Surrogate-model predictions

{"compound": "La2BiO2(103) [I4/mmm]/RbTmS2(10-14) [R-3m]", "method": "estimated r2SCAN+rVV10", "remark": "this method failed a lab check: work of separation", "work of separation [J m⁻²]": 1.18}
{"compound": "HfRu(100) [Pm-3m]/TbHg(100) [Pm-3m]", "method": "estimated r2SCAN+rVV10", "work of separation [J m⁻²]": 3.66}
{"compound": "TiSi-ended Mn5Si3-type Ti5Si3(10−11) with a Ni(001) overlayer", "method": "estimated r2SCAN+rVV10", "remark": "this method has passed no lab check, and failed one on pairs that react", "work of separation [J m⁻²]": 4.36}
{"compound": "Ho(10-10) [P6_3/mmc]/SrMg2N2(10-11) [P-3m1]", "method": "estimated r2SCAN+rVV10", "remark": "this method failed a lab check: work of separation", "work of separation [J m⁻²]": 1.56}
{"compound": "LaNi2(100) [Fd-3m]/TmIn3(100) [Pm-3m]", "method": "estimated r2SCAN+rVV10", "work of separation [J m⁻²]": 2.54}
{"compound": "Zr3Te(110) [I-4]/GeTe(100) [Fm-3m]", "method": "estimated r2SCAN+rVV10", "remark": "this method failed a lab check: work of separation", "work of separation [J m⁻²]": 3.13}
{"compound": "Sr(10-11) [P6_3/mmc]/NaBr(100) [Fm-3m]", "method": "estimated r2SCAN+rVV10", "remark": "this method failed a lab check: work of separation", "work of separation [J m⁻²]": 0.36}
{"compound": "IrO2(101) [P4_2/mnm]/CaSb2O6(10-11) [P-31m]", "method": "estimated r2SCAN+rVV10", "remark": "this method failed a lab check: work of separation", "work of separation [J m⁻²]": 1.62}
{"compound": "Tm(0001) [P6_3/mmc]/Be(0001) [P6_3/mmc]", "method": "estimated r2SCAN+rVV10", "work of separation [J m⁻²]": 3.23}
{"compound": "Y2C3(100) [I-43d]/WN(10-10) [P-6m2]", "method": "estimated r2SCAN+rVV10", "work of separation [J m⁻²]": 2.12}
{"compound": "P4/nmm SrHBr(001) on Fm-3m ScN(100)", "method": "estimated r2SCAN+rVV10", "work of separation [J m⁻²]": 0.29}
{"compound": "Er(0001) [P6_3/mmc]/MoS2(0001) [R3m]", "method": "estimated r2SCAN+rVV10", "remark": "this method failed a lab check: work of separation", "work of separation [J m⁻²]": 2.03}